# Output of a DFT surrogate for materials that may not exist

Within ML-r2SCAN, Cu2KSe2 in I4/mmm, No. 139 is found to have a modulus of rigidity of 17 GPa. Zr2Sr3SbAs2 in R-3, No. 148 was studied in ML-r2SCAN+rVV10 (remark: without LO-TO splitting), where its highest optical phonon frequency at Γ equals 223 1/cm. Within ML-HSE06, IrCuBaF7 in Cc, No. 9 is found to have an estimated energy band gap of 2.2 eV. Within ML-r2SCAN with HSE06 band edges, a F_O center in ScBiSr2O6 in P21/c, No. 14 (under the most favorable growth conditions for the defect) (remark: further charges may be stable) is found to have a formation energy with the Fermi level at midgap of 0.4 eV.